Predictions of a model fitted to DFT for possibly hypothetical materials (not first-principles results):

With ML-r2SCAN with spin–orbit coupling, we obtain for Ag₂V₃Sr₃Rb₃S₁₃ (P2₁/c) a valence spin splitting coefficient α of 0.0000 eV Å.
With ML-DFT (r2SCAN), we obtain for InGaBeSiN₄ (P1) a volume of 10.7 Å³ per atom.
With ML-DFT (r2SCAN), we obtain for BeY₃Se₂O₇ (Cmc2₁) a volume of 14.0 Å³ per atom.
Calculations on V₄GeC₂Te (P6̄m2) with ML-DFT (r2SCAN) (remark: probably metallic, and in good metals electrons carry most of the heat) yield a minimum lattice thermal conductivity of 1.31 W/(m K).